Rough figures, taken from calculations and perturbed at random

Q: What does approximate HSE06 give for a complex of indium substituting for cadmium and a missing tellurium atom in sphalerite-type CdTe?
A: The E(+1/-1) − E_VBM is 1.44 eV.

Q: What does approximate HSE06 give for one F atom in place of a host S atom as a nearest neighbour of a vacant Mo site in 2H-MoS2?
A: The transition level above valence band (0/-1) is 0.33 eV.

Q: What does approximate HSE06 give for interstitial boron diffusion in Si (space group Fd-3m) (diamond-cubic, charge -1)?
A: The migration barrier (in all three dimensions) is 0.63 eV.

Q: What does approximate HSE06 give for a single Zn atom replacing Ga and the Ge-on-Ga substitution side by side in β-Ga2O3?
A: The binding energy (positive if they attract) (Ge_Ga(+1) + Zn_Ga(0) → Ge_Ga–Zn_Ga(+1)) is 0.34 eV.

Q: What does approximate HSE06 give for the nearest-neighbour configuration of F occupying one O site and a single C atom replacing O in HfZrO4 (space group Pc) (an ordered alloy)?
A: The -1/-2 thermodynamic level (from VBM) is 5 eV.

Task: estimate the approximate HSE06 result for Zn on Ga's site next to a vacancy of N in wurtzite GaN.
Answer: defect-pair binding energy for Zn_Ga(-1) + v_N(+3) → Zn_Ga–v_N(+2) 1.87 eV

Task: estimate the approximate HSE06 result for the H_i-O_i complex in hexagonal La2O3 (remark: the host may rearrange around H_i–O_i(-3); H_i–O_i(-3) may not be converged).
Answer: transition level above valence band (-1/-3) 3.46 eV

Q: What does approximate r2SCAN give for S_i in charge state 0 in cuprite Cu2O (unpaired electrons: 2)?
A: The energy barrier for diffusion (excluding formation) (in all three dimensions) is 1.2 eV.

Task: estimate the approximate HSE06 result for Sc substituting for Si next to an O atom at an interstitial site in 4H-SiC.
Answer: ε(0/-1) − E_V 1.32 eV

Q: What does approximate HSE06 give for a nearest-neighbor pair of magnesium on the silicon site and a hafnium atom occupying a silicon site in β-Si3N4 (remark: the host may rearrange around Hf_Si–Mg_Si(+1))?
A: The transition level above valence band (+1/0) is 0.48 eV.

Q: What does approximate HSE06 give for H migration by the interstitial mechanism in BeO (space group P63mc) (wurtzite, charge -1)?
A: The diffusion barrier (within the (0 0 1) plane) is 1.48 eV.

Q: What does approximate HSE06 give for interstitial H beside Ga at an Al site in α-Al2O3?
A: The ε(+1/-1) referenced to the valence band edge is 5.11 eV.

Task: estimate the approximate HSE06 result for a zirconium atom occupying an aluminum site beside calcium replacing an aluminum atom in wurtzite AlN.
Answer: transition level below conduction band (+2/+1) 5.04 eV

Task: estimate the approximate HSE06 result for Cl occupying one O site directly beside H at an interstitial site in m-ZrO2 (remark: at or just beyond a band edge in HSE06).
Answer: ε(-1/-2) above the valence band maximum 4.85 eV

Q: What does approximate HSE06 give for the nearest-neighbour configuration of the Hf vacancy and the Nb-on-Hf substitution in monoclinic HfO2 (space group P21/c) (remark: the host may rearrange around Nb_Hf–v_Hf(+1); Nb_Hf–v_Hf can rearrange into a lower defect; v_Hf(+1) can rearrange into a lower defect; the host may rearrange around v_Hf(+1); a lower state of v_Hf(+1) may be missing)?
A: The complex binding energy with E_F at the host's own trapped hole's level is -0.16 eV.

Task: estimate the approximate HSE06 result for the Ga-on-As substitution as a nearest neighbour of the N_As substitutional defect in zinc-blende GaAs (space group F-43m).
Answer: binding energy (positive if they attract) (Ga_As(+1) + N_As(0) → Ga_As–N_As(+1)) 0.35 eV

Q: What does approximate HSE06 give for Sn on In's site next to a vacancy of In in zinc-blende InP (remark: Sn_In–v_In(0) can rearrange into a lower defect; Sn_In–v_In can rearrange into a lower defect; v_In(0) can rearrange into a lower defect; the host may rearrange around v_In(0); v_In can rearrange into a lower defect)?
A: The binding energy with pair and constituents neutral is 1.9 eV.

Task: estimate the approximate HSE06 result for a complex of one P atom in place of a host C atom and N substituting for C at nearest-neighbour separation in C (space group Fd-3m).
Answer: transition level above valence band (+1/0) 3.23 eV

Q: What does approximate HSE06 give for substitutional Si on the In site and Si at a site normally held by In on neighbouring sites in In0.5Ga0.5As, with In and Ga in alternate (001) planes (the real alloy is mostly random)?
A: The binding energy (positive if they attract) (between neutral defects) is -0.15 eV.

Q: What does approximate HSE06 give for Si on Ga's site next to Sn on Ga's site in InGaZnO4 (space group P2/m) (an ordered alloy)?
A: The binding energy (positive if they attract) (Fermi level at the valence band's top) is -0.18 eV.

Task: estimate the approximate HSE06 result for In in interstitial configuration in charge state +1 in zinc-blende ZnS.
Answer: activation energy for migration (in all three dimensions) 0.37 eV

Q: What does approximate r2SCAN give for Si interstitial in charge state +4 in SnO2 (space group P42/mnm) (rutile) (remark: In r2SCAN a form with the displaced host atom further from the guest, or the host further rearranged, lies up to 0.2 eV below the lowest compact form)?
A: The kinetic barrier to long-range diffusion (along [0 0 1]) is 0.38 eV.

Q: What does approximate HSE06 give for F on O's site next to N on O's site in alpha-quartz GeO2 (remark: the host may rearrange around F_O–N_O(+3); F_O–N_O(+3) may not be converged; F_O–N_O(+1) has rearranged away from the named sites)?
A: The energy of the +3/+1 transition above the valence band top is 1.07 eV.

Task: estimate the approximate HSE06 result for N on the O site next to Si at a Sc site in C-type Sc2O3.
Answer: +5/+4 thermodynamic level (from VBM) 0.91 eV